Estimated by a model fitted to DFT

formula & method & remark & work of separation W$_{sep}$ [J/m²] \\
\hline
Al-terminated V$_2$AlC(0001)–Pt(111) interface & surrogate r2SCAN+rVV10 & this method has passed no lab check, and failed one on pairs that react & 5.12 \\
cubic AcH$_2$(110) on a cubic RbCl(110) substrate & surrogate r2SCAN+rVV10 & this method failed a lab check: work of separation & 0.39 \\
rhombohedral Sb$_2$Te$_2$Se(0001) on a rhombohedral YI$_3$(0001) substrate & surrogate r2SCAN+rVV10 & - & 0.22 \\
bcc Ta(110) on a hexagonal KSnAs(10$\bar{1}$0) substrate & surrogate r2SCAN+rVV10 & this method failed a lab check: work of separation & 2.07 \\
I4/mmm Gd2BiO2(001) on P41212 MgAs4(100) & surrogate r2SCAN+rVV10 & this method failed a lab check: work of separation & 1.89 \\
orthorhombic SrRuO$_3$(010) on an α-Pt$_2$Si(100) substrate & surrogate r2SCAN+rVV10 & - & 2.04 \\
Pm-3m MgAu(111) on P6/mmm NbB2(10-11) & surrogate r2SCAN+rVV10 & - & 1.86 \\
P6222 NbSi2(0001) on Pnma SrCaGe(001) & surrogate r2SCAN+rVV10 & this method failed a lab check: work of separation & 1.6 \\